These calculated values have been blurred a little, so none is exact

* polar orthorhombic HfO2, first-neighbour pair formed by the Sr-on-Hf substitution and the Ti-on-Hf substitution: approximate HSE06 (remark: the host may rearrange around Sr_Hf–Ti_Hf(0)) binding energy with pair and constituents neutral 0.88 eV
* silicon, Ge_Si substitution next to Se at a Si site: approximate HSE06 binding energy (positive if they attract) (between neutral defects) -0.29 eV
* rutile GeO2, empty O lattice site adjacent to the V_Ge defect: approximate HSE06 (remark: v_Ge–v_O(+2) can rearrange into a lower defect; the host may rearrange around v_Ge–v_O(+2); a lower state of v_Ge–v_O(+2) may be missing; v_Ge–v_O can rearrange into a lower defect; v_Ge(0) can rearrange into a lower defect; the host may rearrange around v_Ge(0); v_Ge can rearrange into a lower defect) energy lowering upon pairing, v_Ge(0) + v_O(+2) → v_Ge–v_O(+2) 1.96 eV
* α-Al2O3, Ge_Al-V_O complex: approximate HSE06 (remark: Ge_Al–v_O can rearrange into a lower defect) charge transition level (+3/+1) below the conduction band minimum 5.54 eV